Values estimated by a neural network (not simulated directly)

With ML-r2SCAN+rVV10 with HSE06 band edges, we obtain for the Y3Al5O12(110)/Ba2ZnN2(110) heterojunction a valence-band edge of Y3Al5O12 above that of Ba2ZnN2 of -2.87 eV.
With ML-r2SCAN+rVV10 with HSE06 band edges, we obtain for the InGaZnO4(11-20)/Si(111) heterojunction a valence-band edge of InGaZnO4 above that of Si of -2.50 eV.
With ML-r2SCAN+rVV10 with HSE06 band edges, we obtain for the BiOCl(001)/BeS(110) heterojunction a valence-band edge of BiOCl above that of BeS of -1.33 eV.
Calculations on the Ca2Al2O5(010)/MoSe2(0001) heterojunction with ML-r2SCAN+rVV10 with HSE06 band edges yield a valence-band edge of Ca2Al2O5 above that of MoSe2 of -1.70 eV.
With ML-r2SCAN+rVV10 with HSE06 band edges, we obtain for the YAlO3(001)/CuGaS2(110) heterojunction a valence-band edge of YAlO3 above that of CuGaS2 of -2.73 eV.
With ML-r2SCAN+rVV10 with HSE06 band edges, we obtain for the InGaN2(010) [wurtzite (10-10)]/CdO(100) heterojunction a valence-band edge of InGaN2 above that of CdO of 0.90 eV.
With ML-r2SCAN+rVV10 with HSE06 band edges, we obtain for the MgSiN2(010)/cubic ZrO2(111) heterojunction a valence-band edge of MgSiN2 above that of ZrO2 of 1.10 eV.
Calculations on the CaPtO3(110)/MgMoO4(010) heterojunction with ML-r2SCAN+rVV10 with HSE06 band edges yield a valence-band edge of CaPtO3 above that of MgMoO4 of 1.84 eV.
Calculations on the Si(111)/MgB9N(10-11) heterojunction with ML-r2SCAN+rVV10 with HSE06 band edges yield a valence-band edge of Si above that of MgB9N of 0.65 eV.
With ML-r2SCAN+rVV10 with HSE06 band edges, we obtain for the GaBO3(10-14)/Ge2Sb2Te5(0001) heterojunction a valence-band edge of GaBO3 above that of Ge2Sb2Te5 of -4.51 eV.
Calculations on the cubic ZrO2(111)/Sr2NBr(0001) heterojunction with ML-r2SCAN+rVV10 with HSE06 band edges yield a valence-band edge of ZrO2 above that of Sr2NBr of -1.90 eV.
Calculations on the Zr3GeO8(001)/Sc2O3(100) heterojunction with ML-r2SCAN+rVV10 with HSE06 band edges yield a valence-band edge of Zr3GeO8 above that of Sc2O3 of -0.56 eV.
Calculations on the TiS3(001)/LiCl(100) heterojunction with ML-r2SCAN+rVV10 with HSE06 band edges yield a valence-band edge of TiS3 above that of LiCl of 2.02 eV.
Calculations on the AlN(0001)B/TeO2(100) heterojunction, coincidence cell 3 with ML-r2SCAN+rVV10 with HSE06 band edges yield a valence-band edge of AlN above that of TeO2 of 0.16 eV.
Calculations on F-43m BN(110) on C2/m ZnV2O6(201) with ML-r2SCAN+rVV10 with HSE06 band edges yield a valence-band edge of BN above that of ZnV2O6 of 1.32 eV.
With ML-r2SCAN+rVV10 with HSE06 band edges, we obtain for the cubic CuI(111)A/Cu3NbS4(100) heterojunction a valence-band edge of CuI above that of Cu3NbS4 of 1.19 eV.